Sc2(HAsO3)3 [P-1]; ML-r2SCAN; vibrational free energy at 1000 K: -156 meV atom⁻¹
SnSc2O4 [P42/mbc]; ML-r2SCAN; vibrational free energy at 1000 K: -236 meV atom⁻¹